Compound & Functional & Remark & Result \\
\hline
a-Ge24Si16As8Se52 & ML-r2SCAN+D3 & a learned potential made the glass & estimated band gap excluding tail states 1.70 eV \\
amorphous 51.5SiO2-22.7La2O3-25.8SrO (mol%) & ML-r2SCAN & a learned potential made the glass & estimated electronic gap counting tail states 4.37 eV \\
amorphous 31.6Sc2O3-36.8SiO2-31.6MgO (mol%) & ML-r2SCAN & a learned potential made the glass & estimated electronic gap counting tail states 4.20 eV \\
a-Si0.4Mg0.3Ta0.3O1.536N0.209 & ML-HSE06 & a learned potential made the glass & estimated electronic gap counting tail states 4.25 eV \\
amorphous S61Ti23Ba16 oxide & ML-HSE06 & a learned potential made the glass & estimated electronic gap counting tail states 4.15 eV \\
a-Ta0.54Si0.46O1.885N0.257 & ML-r2SCAN & a learned potential made the glass & estimated electronic gap counting tail states 2.98 eV \\
amorphous 67.2Al2O3-27.6SiO2-5.2Ta2O5 (mol%) & ML-r2SCAN & a learned potential made the glass & estimated electronic gap counting tail states 4.16 eV \\
a-Ge28Si16Sb12Se44 & ML-HSE06 & a learned potential made the glass & estimated band gap excluding tail states 1.77 eV \\
a-Sb23Ga5S72 & ML-HSE06 & a learned potential made the glass & estimated band gap excluding tail states 1.91 eV \\
amorphous Se40Ga18S42 & ML-r2SCAN+D3 & a learned potential made the glass & estimated band gap excluding tail states 1.35 eV \\
amorphous 38.9SrO-33.3SiO2-11.1Al2O3-16.7TiO2 (mol%) & ML-HSE06 & a learned potential made the glass & estimated electronic gap counting tail states 4.91 eV \\
amorphous Si34Ta34Y32 oxynitride with 40% N & ML-r2SCAN & a learned potential made the glass & estimated electronic gap counting tail states 2.82 eV \\